Please note that all values here are machine-learned estimates of the indicated method's results, not actual calculations or measurements. Some random noise has been added.

Result for the Ag (111)/ζ-Fe2N-type W2C (101) interface after the addition of chlorine impurities at 1.1e15 cm⁻² (remark: this method has passed no lab check, and failed one on pairs that react), ML-predicted r²SCAN+rVV10 level, relaxed separation energy per unit area: 0.6 J m⁻².
For the complex binding energy for neutral pair from neutral constituents (> 0 is attractive) of a nearest-neighbor Sn_{Si}–Fe_{Ge} pair in zinc-blende SiGe (alloy with ordered site occupancy), ML-predicted DFT-HSE06 yields about 0.6 eV.
If you need the dopant segregation energy (positive if the dopant prefers the semiconductor interior to every interface site) for interstitial vanadium at the junction of Mg and SiGe (100) (remark: an idealized interface), ML-predicted DFT-r2SCAN gives -2.19 eV.
Turning to a pair made of interstitial Zn and Mn incorporated on the In sublattice in zinc blende InP, the ML-predicted DFT-HSE06 association energy (isolated defects minus complex) for neutral defects amounts to about 0.74 eV.
The short answer is that the ML-predicted DFT-HSE06 binding energy (positive if they attract) (between neutral defects) for a Si–H defect pair (Si_O–H_i) in α-quartz germanium(IV) oxide is about 2.51 eV.
The stepwise interstitial binding energy that ML-predicted DFT-HSE06 assigns to a single vanadium interstitial added to a vacancy with two As on neighbouring lattice sites in α-germanium (remark: all defects neutral) is 3.31 eV.
With the ML-predicted DFT-r2SCAN functional, the interfacial segregation energy (energy at the preferred interface site, taking the semiconductor interior as zero) for substitutional selenium at the Si (100) face beneath a layer of ScGa2 (remark: an idealized interface) works out to -2.2 eV.
The association energy (neutral pair from neutral constituents, > 0 is attractive) obtained with ML-predicted DFT-HSE06 for Hf on Ge's site next to Na on Ge's site in diamond-cubic Ge (Fd-3m) is 2.5 eV.
